Estimated by a model fitted to DFT

At the ML-estimated r²SCAN+rVV10 level, I41md TaAs(001) on P63mc CdS(11-20) (remark: this method failed a lab check: work of separation) shows a work of separation W_sep of 2 J/m^2. According to ML-estimated r²SCAN+rVV10, Cmcm Y3Ge4(001) on Fm-3m Co(111) has a work of separation W_sep of 2.8 J/m^2. At the ML-estimated r²SCAN+rVV10 level, Cmcm ZrSi(010) deposited on P2/c GdTaO4(001) (remark: this method failed a lab check: work of separation) shows a work of separation W_sep of 1.4 J/m^2. At the ML-estimated r²SCAN+rVV10 level, Pm-3m ScPd3(110) deposited on P6_3/mmc PtSn(10-11) shows a work of separation W_sep of 3.1 J/m^2. At the ML-estimated r²SCAN+rVV10 level, Pnma K2SO4(001) deposited on R-3m Ca2PI(0001) shows a work of separation W_sep of 0.1 J/m^2. At the ML-estimated r²SCAN+rVV10 level, Rh(001) on a LaAlO3(10−14) substrate (remark: this method failed a lab check: a work of adhesion's change between two substrates) shows a work of separation W_sep of 1.7 J/m^2. According to ML-estimated r²SCAN+rVV10, Ibam Ba2ZnAs2(010) on Pnma Ca3SiO(001) has a work of separation W_sep of 0.8 J/m^2. According to ML-estimated r²SCAN+rVV10, Pmmn Ag3Sn(001) deposited on R-3c Ni3C(11-23) has a work of separation W_sep of 2.6 J/m^2. According to ML-estimated r²SCAN+rVV10, Pm-3m ScPt(111) deposited on R-3m Sr2NI(0001) (remark: this method failed a lab check: work of separation) has a work of separation W_sep of 0.5 J/m^2. At the ML-estimated r²SCAN+rVV10 level, I4/mcm Ta2Ni(110) deposited on P4_2/mnm SnO2(101) (remark: this method failed a lab check: work of separation) shows a work of separation W_sep of 4.7 J/m^2. According to ML-estimated r²SCAN+rVV10, Re(0001) on a BeO(10−10) substrate (remark: this method failed a lab check: a work of adhesion's change between two substrates) has a work of separation W_sep of 0.9 J/m^2. At the ML-estimated r²SCAN+rVV10 level, Pnma SrNbO3(010) deposited on Fm-3m Rh(111) shows a work of separation W_sep of 3.3 J/m^2. According to ML-estimated r²SCAN+rVV10, R-3m PtCoO2(01-12) deposited on Fd-3m Ti2C(110) has a work of separation W_sep of 3.8 J/m^2. According to ML-estimated r²SCAN+rVV10, P6_3/mmc Ti2AlC(0001) deposited on Pm-3m LaPd3(111) has a work of separation W_sep of 3.8 J/m^2. At the ML-estimated r²SCAN+rVV10 level, Fm-3m TaN(100) deposited on P-3m1 Ta2C(0001) shows a work of separation W_sep of 3.9 J/m^2. At the ML-estimated r²SCAN+rVV10 level, Fm-3m ScSe(100) on Fm-3m Tl2PtCl6(110) (remark: this method failed a lab check: work of separation) shows a work of separation W_sep of 1.1 J/m^2.